# Values estimated by a neural network for possibly hypothetical materials

crystal & space group & method & ε$_{2}$^inter(2 eV) \\
\hline
Hf2MgTaZn34 & Pbca & ML-r2SCAN meta-GGA & 36.0 \\
Mg3Zr2Ta2Si2 & Amm2 & ML-r2SCAN meta-GGA & 22.8 \\